Estimated by a model fitted to DFT

ML-r2SCAN+rVV10 run on P63/mmc LiNbO2(0001) on R-3c AlF3(0001) finished: work of separation (WoS) = 0.7 J m-2
ML-r2SCAN+rVV10 run on B2 TiRe(110)/trigonal MgI2(01-11) stack (remark: this method failed a lab check: work of separation) finished: work of separation (WoS) = 1.2 J m-2
ML-r2SCAN+rVV10 run on tetragonal TiGa3(101)/hexagonal MoC(11-20) stack finished: work of separation (WoS) = 3.5 J m-2
ML-r2SCAN+rVV10 run on orthorhombic BaGeO3(001)/trigonal BaZnO2(10-10) stack finished: work of separation (WoS) = 1.2 J m-2
ML-r2SCAN+rVV10 run on TiSi2(021) (Cmcm)/hexagonal CdSe(11-20) stack (remark: this method failed a lab check: work of separation) finished: work of separation (WoS) = 0.8 J m-2
ML-r2SCAN+rVV10 run on cubic V3Sn(100)/B2 YAg(110) stack finished: work of separation (WoS) = 2.6 J m-2
ML-r2SCAN+rVV10 run on cubic PbS(110)/cubic CsCl(110) stack finished: work of separation (WoS) = 0.5 J m-2
ML-r2SCAN+rVV10 run on tetragonal PdHg(101)/monoclinic Nb6C5(11-1) stack finished: work of separation (WoS) = 2.6 J m-2
ML-r2SCAN+rVV10 run on P63/mmc Tm(0001) on P-3m1 CaZn2As2(0001) (remark: this method failed a lab check: work of separation) finished: work of separation (WoS) = 2.3 J m-2
ML-r2SCAN+rVV10 run on hexagonal Ti(10-11)/hexagonal Ti2AlC(0001) stack finished: work of separation (WoS) = 4.2 J m-2
ML-r2SCAN+rVV10 run on body-centered tetragonal In(101)/hexagonal CrSb(0001) stack finished: work of separation (WoS) = 1.2 J m-2
ML-r2SCAN+rVV10 run on K(110) bonded to B-terminated aluminium diboride-type NbB2(0001) (remark: this method has passed no lab check, and failed one on pairs that react) finished: interfacial cleavage energy = 1.5 J m-2
ML-r2SCAN+rVV10 run on hexagonal NdGa2(0001)/orthorhombic TiSi(001) stack finished: work of separation (WoS) = 2.6 J m-2
ML-r2SCAN+rVV10 run on bcc W(110)/orthorhombic GeSe(001) stack (remark: this method failed a lab check: work of separation) finished: work of separation (WoS) = 2.4 J m-2
ML-r2SCAN+rVV10 run on cubic Fe(111)/tetragonal NbP(001) stack finished: work of separation (WoS) = 4.7 J m-2
ML-r2SCAN+rVV10 run on γ′-Cu3Al(100)/bcc Ta(100) stack finished: work of separation (WoS) = 3.6 J m-2
ML-r2SCAN+rVV10 run on cubic PrB6(111)/orthorhombic SrCaGe(100) stack (remark: this method failed a lab check: work of separation) finished: work of separation (WoS) = 0.9 J m-2
ML-r2SCAN+rVV10 run on P-6m2 ZrTe(11-20) on P63/mmc Mo2GaC(0001) finished: work of separation (WoS) = 2.9 J m-2
ML-r2SCAN+rVV10 run on Pmmn TaNi3(010) on P63/mmc GaS(0001) (remark: this method failed a lab check: work of separation) finished: work of separation (WoS) = 1.7 J m-2
ML-r2SCAN+rVV10 run on fcc Rh(110)/CsCl-type PrHg(110) stack finished: work of separation (WoS) = 4.1 J m-2
ML-r2SCAN+rVV10 run on hexagonal Zr5Al3C(0001)/orthorhombic PdGe(101) stack finished: work of separation (WoS) = 3.2 J m-2
ML-r2SCAN+rVV10 run on Ag(001) bonded to HfO2(100) (polar orthorhombic hafnia type) (remark: this method failed a lab check: a work of adhesion's change between two substrates) finished: interfacial cleavage energy = 0.7 J m-2
ML-r2SCAN+rVV10 run on monoclinic BaBiO3(10-1)/cubic GaN(110) stack finished: work of separation (WoS) = 1.5 J m-2
ML-r2SCAN+rVV10 run on cubic CdS(100)/rhombohedral ZrCl2(0001) stack finished: work of separation (WoS) = 0.3 J m-2